Compound & Functional & Φ$_{Bn}$ [eV] \\
\hline
Pd(001) on Nb2O5(111) (B-type pentoxide structure) & ML-r2SCAN+rVV10 with HSE06 band edges & 0.92 \\
TiN(001) on TeO2(100) (paratellurite structure) & ML-r2SCAN+rVV10 with HSE06 band edges & 1.54 \\
film of Al$_{3}$Sc(111) on wolframite-structured MgWO$_{4}$(010) & ML-r2SCAN+rVV10 with HSE06 band edges & 0.46 \\
film of Al(111) on paratellurite-structured TeO$_{2}$(101) & ML-r2SCAN+rVV10 with HSE06 band edges & 1.50 \\
film of CuZn(110) on lithium metasilicate-structured Li$_{2}$SiO$_{3}$(100) & ML-r2SCAN+rVV10 with HSE06 band edges & 3.57 \\
Tl(0001) on ZrSiO4(101) (zircon structure) & ML-r2SCAN+rVV10 with HSE06 band edges & 2.65 \\
film of CuPd(110) on Mg-terminated cubic perovskite-structured KMgF$_{3}$(001) & ML-r2SCAN+rVV10 with HSE06 band edges & 4.93 \\
Pb(111) on In2O3(110) (bixbyite structure) & ML-r2SCAN+rVV10 with HSE06 band edges & -0.17 \\